Q: What does ML-r²SCAN+rVV10 give for amorphous Zn42In35Ga23 oxide (remark: a learned potential made the glass)?
A: The mass per unit volume is 6.02 g cm⁻³.